Machine-learning estimates, not calculations

With ML-estimated r2SCAN+rVV10, we obtain for Fm-3m Au(100) on Pa-3 RuSe2(100) (remark: this method failed a lab check: work of separation) a work of separation of 1.54 J/m². Calculations on copper tungsten sulfide (001) (I$\bar{4}$2m) covered by YNi$_2$(100) (Fd$\bar{3}$m) with ML-estimated r2SCAN+rVV10 (remark: this method failed a lab check: work of separation) yield a work of separation of 1.54 J/m². With ML-estimated r2SCAN+rVV10, we obtain for Ti$_3$B$_4$(001) (Immm) covered by SrSn(111) (Cmcm) a work of separation of 1.67 J/m². With ML-estimated r2SCAN+rVV10, we obtain for a hafnium(0001) coating on molybdenum monocarbide (10$\bar{1}$0) (tungsten carbide type) (remark: this method has passed no lab check, and failed one on pairs that react) a work of separation of 5.82 J/m². With ML-estimated r2SCAN+rVV10, we obtain for Cs$_2$P$_3$(001) (Fmmm) covered by hafnium nitride (100) (Fm$\bar{3}$m) (remark: this method failed a lab check: work of separation) a work of separation of 0.27 J/m². With ML-estimated r2SCAN+rVV10, we obtain for Ti$_2$InN(10$\bar{1}$0) (P6$_3$/mmc) covered by ditantalum boride (101) (I4/mcm) a work of separation of 2.56 J/m². With ML-estimated r2SCAN+rVV10, we obtain for MgPd(100) (Pm$\bar{3}$m) covered by lanthanum(0001) (P6$_3$/mmc) a work of separation of 3.18 J/m². Calculations on lead selenide (100) (Fm$\bar{3}$m) covered by TbZn(100) (Pm$\bar{3}$m) with ML-estimated r2SCAN+rVV10 (remark: this method failed a lab check: work of separation) yield a work of separation of 2.12 J/m². With ML-estimated r2SCAN+rVV10, we obtain for copper(111) (Fm$\bar{3}$m) covered by niobium carbide (100) (Fm$\bar{3}$m) a work of separation of 2.31 J/m². Calculations on Im-3m Li(100) on I4/mcm Fe2B(001) with ML-estimated r2SCAN+rVV10 yield a work of separation of 2.93 J/m². Calculations on P6422 TaSi2(0001) on P21/c Co2Al9(101) with ML-estimated r2SCAN+rVV10 yield a work of separation of 3.6 J/m². Calculations on iron(II,III) oxide (100) (Fd$\bar{3}$m) covered by copper disulfide (100) (Pa$\bar{3}$) with ML-estimated r2SCAN+rVV10 yield a work of separation of 1.69 J/m². With ML-estimated r2SCAN+rVV10, we obtain for RbLaO$_2$(0001) (R$\bar{3}$m) covered by V$_3$Ge(111) (Pm$\bar{3}$n) (remark: this method failed a lab check: work of separation) a work of separation of 0.34 J/m². Calculations on tungsten disulfide (0001) (P6$_3$/mmc) covered by SrGa$_4$O$_7$(100) (C2/c) with ML-estimated r2SCAN+rVV10 yield a work of separation of 0.32 J/m². Calculations on rubidium germanium iodide (110) (Pm$\bar{3}$m) covered by cadmium tin phosphide (110) (I$\bar{4}$2d) with ML-estimated r2SCAN+rVV10 yield a work of separation of 0.29 J/m². With ML-estimated r2SCAN+rVV10, we obtain for Sr$_4$As$_2$O(101) (I4/mmm) covered by platinum(100) (Fm$\bar{3}$m) (remark: this method failed a lab check: work of separation) a work of separation of 2.44 J/m². Calculations on PdGa(110) (P2$_1$3) covered by Pt$_2$Ge(10$\bar{1}$0) (P$\bar{6}$2m) with ML-estimated r2SCAN+rVV10 yield a work of separation of 3.11 J/m². Calculations on copper germanium telluride (010) (Imm2) covered by molybdenum mononitride (10$\bar{1}$0) (P6$_3$mc) with ML-estimated r2SCAN+rVV10 yield a work of separation of 1.14 J/m². With ML-estimated r2SCAN+rVV10, we obtain for Pm-3n Mo3Ge(110) on P-4m2 InGaAs2(100) [zincblende (110)] (remark: this method failed a lab check: work of separation) a work of separation of 2.96 J/m². With ML-estimated r2SCAN+rVV10, we obtain for P6/mmm ThNi2(0001) on P-6m2 WN(10-12) a work of separation of 4.78 J/m². With ML-estimated r2SCAN+rVV10, we obtain for potassium bismuth sulfide (10$\bar{1}$4) (R$\bar{3}$m) covered by CdZnTe$_2$(100) (P$\bar{4}$m2) [zincblende (110)] a work of separation of 0.44 J/m². With ML-estimated r2SCAN+rVV10, we obtain for lead chlorofluoride (001) (P4/nmm) covered by InGaO$_3$(11$\bar{2}$0) (P6$_3$/mmc) a work of separation of 0.76 J/m². With ML-estimated r2SCAN+rVV10, we obtain for gold(100) (Fm$\bar{3}$m) covered by nickel(II) sulfide (11$\bar{2}$0) (R3m) a work of separation of 1.47 J/m². With ML-estimated r2SCAN+rVV10, we obtain for Im-3m V(110) on Pm-3m NdCd(111) a work of separation of 2.94 J/m².